- InAs channel with a ZrO<sub>1.45</sub>N<sub>0.36</sub> dielectric: ML-r²SCAN with hybrid band edges (remark: a learned potential made the glass; this method failed a lab check) electron tunneling barrier 2.39 eV
- amorphous Nb0.7Y0.3O1.59N0.18 on GaN: ML-r²SCAN with hybrid band edges (remark: a learned potential made the glass; this method failed a lab check) electron tunneling barrier 0.64 eV
- amorphous Dy0.9Si0.1O1.55 on 4H-SiC: ML-r²SCAN with hybrid band edges (remark: a learned potential made the glass; this method failed a lab check; 4f levels left out) electron tunneling barrier 0.23 eV
- amorphous Ho0.7Lu0.3O1.5 on GaN: ML-r²SCAN with hybrid band edges (remark: a learned potential made the glass; this method failed a lab check; 4f levels left out) electron tunneling barrier 1.28 eV
- GaN channel with a Si<sub>0.8</sub>Sc<sub>0.2</sub>O<sub>1.16</sub>N<sub>0.5</sub> dielectric: ML-r²SCAN with hybrid band edges (remark: a learned potential made the glass; this method failed a lab check) electron tunneling barrier 2.98 eV
- 4H-SiC channel with an Al<sub>0.7</sub>B<sub>0.3</sub>O<sub>1.5</sub> dielectric: ML-r²SCAN with hybrid band edges (remark: a learned potential made the glass; this method failed a lab check) electron tunneling barrier 1.51 eV
- 1L-MoTe<sub>2</sub> channel with a Zr<sub>0.6</sub>Zn<sub>0.4</sub>O<sub>1.6</sub> dielectric: ML-r²SCAN with hybrid band edges (remark: a learned potential made the glass; this method failed a lab check) electron tunneling barrier 1.55 eV
- Ga<sub>2</sub>AsP channel with an Al<sub>2</sub>Hf<sub>2</sub>O<sub>7</sub> dielectric: ML-r²SCAN with hybrid band edges (remark: a learned potential made the glass; this method failed a lab check) electron tunneling barrier 1.92 eV
- amorphous Si2Nd2O7 on 4H-SiC: ML-r²SCAN with hybrid band edges (remark: a learned potential made the glass; this method failed a lab check; 4f levels left out) electron tunneling barrier 1.64 eV
- InP channel with an Al<sub>0.6</sub>Ta<sub>0.4</sub>O<sub>1.63</sub>N<sub>0.18</sub> dielectric: ML-r²SCAN with hybrid band edges (remark: a learned potential made the glass; this method failed a lab check) electron tunneling barrier 2.25 eV
- amorphous Pd0.7Zn0.3O1.7 on 4H-SiC: ML-r²SCAN with hybrid band edges (remark: a learned potential made the glass; this method failed a lab check) electron tunneling barrier -0.39 eV
- 1L-MoS<sub>2</sub> channel with a Hf<sub>0.6</sub>Y<sub>0.4</sub>O<sub>1.8</sub> dielectric: ML-r²SCAN with hybrid band edges (remark: a learned potential made the glass; this method failed a lab check) electron tunneling barrier 2.96 eV
- SiGe channel with a Ta<sub>0.9</sub>Er<sub>0.1</sub>O<sub>2.4</sub> dielectric: ML-r²SCAN with hybrid band edges (remark: a learned potential made the glass; this method failed a lab check; 4f levels left out) electron tunneling barrier 1.04 eV
- GaN channel with a Ti<sub>0.9</sub>Nd<sub>0.1</sub>O<sub>1.15</sub> dielectric: ML-r²SCAN with hybrid band edges (remark: a learned potential made the glass; this method failed a lab check; 4f levels left out) electron tunneling barrier 0.64 eV
- 1L-MoS<sub>2</sub> channel with a Hf<sub>0.9</sub>Sc<sub>0.1</sub>O<sub>1.95</sub> dielectric: ML-r²SCAN with hybrid band edges (remark: a learned potential made the glass; this method failed a lab check) electron tunneling barrier 2.39 eV
- 3C-SiC channel with a Hf<sub>0.6</sub>Sc<sub>0.4</sub>O<sub>1.8</sub> dielectric: ML-r²SCAN with hybrid band edges (remark: a learned potential made the glass; this method failed a lab check) electron tunneling barrier 2.50 eV